Estimated by a model fitted to DFT

monoclinic HfO2, complex of N replacing an O atom and Sn at a Hf site | estimated HSE06 (remark: shallow levels aren't counted) | energy of the +2/-1 transition above the valence band top: 1.74 eV
θ-Al2O3, Li_Al-Cl_i complex | surrogate HSE06 (remark: shallow levels aren't counted) | ε(+1/0) referenced to the valence band edge: 0.85 eV